Values estimated by a neural network (not simulated directly).

formula & space group & functional & imaginary dielectric function ε_2 (interband only) at 5 eV \\
\hline
SrMgCdGa₂ & #119 & ML-DFT-r2SCAN & 4.50 \\
Si₆IrZn & #139 & ML-DFT-r2SCAN & 12.8 \\
Hf₃TaNi₂ & #123 & ML-DFT-r2SCAN & 11.6 \\
MgAu2Zn10 & Fmmm & ML-DFT-r2SCAN & 2.79 \\
Mg₄Hg₂CdGa & #140 & ML-DFT-r2SCAN & 1.42 \\
P₂Pd₅Pt₃ & #166 & ML-DFT-r2SCAN & 7.10 \\
La3BC3 & Cmcm & ML-DFT-r2SCAN & 6.42 \\
SrMgTi & P-6m2 & ML-DFT-r2SCAN & 2.53 \\
La₂PdPt₃Au & #191 & ML-DFT-r2SCAN & 7.61 \\
Mg₃Mn₃Cu₁₂Ge₂ & #26 & ML-DFT-r2SCAN & 6.19 \\
LiPt₂S₄ & #227 & ML-DFT-r2SCAN & 5.84 \\
ScPdSn₃ & #107 & ML-DFT-r2SCAN & 6.25 \\
SrRhS₂ & #44 & ML-DFT-r2SCAN & 4.63 \\
BiPd₄B & #191 & ML-DFT-r2SCAN & 7.34 \\
Sc₂AgAu & #165 & ML-DFT-r2SCAN & 6.92 \\
Nb₄Fe₃Ru & #47 & ML-DFT-r2SCAN & 14.5 \\